However they are worded, all statements below give machine-learned estimates of the named method's results, not calculations or measurements. Some random noise has been added.

In the estimated HSE06 description of a single B2In2V defect in Ge, the total neutral-cluster binding energy is about 1.72 eV.
Estimated HSE06 puts the pair dissociation energy (energy needed to split the neutral pair into isolated neutral defects) for Br occupying one O site next to the Bi_O substitutional defect in polar orthorhombic HfO2 at 2.67 eV.
[estimated HSE06] The pair stabilization energy (energy saved by combining two neutral defects into a neutral complex) for silicon with one Ti atom in place of a host Si atom sitting right next to a single Ni atom replacing Si is 1.4 eV.
Estimated r2SCAN predicts the relaxed interfacial work of separation for a layer of W(110) on a substrate of Ta-ended tungsten carbide-type TaN(10-12) with Al at a coverage of 3/4 ML sandwiched between them (remark: not checked against measurements) to be 3.7 J/m².
Estimated binding energy (energy released when two neutral defects form a neutral pair) for an interstitial Cu atom and one Y atom in place of a host Si atom side by side in SiGe (F-43m) (estimated HSE06): 2.38 eV.
Next is the Pd(111)-on-C-ended WC(0001) (tungsten carbide structure) interface carrying 0.85 ML of Al (remark: not checked against measurements), where estimated r2SCAN puts the work of separation after relaxation at 4.63 J/m2.
Estimated r2SCAN+rVV10 | Ir(001) on zircon-type ZrSiO4(100) with 4.2e14 F atoms per square centimetre trapped beneath the film (remark: this method failed a lab check: a work of adhesion's change between two substrates) | interfacial work of separation (both surfaces relaxed, impurity retained by the one that binds it more strongly) | 1.5 J/m2
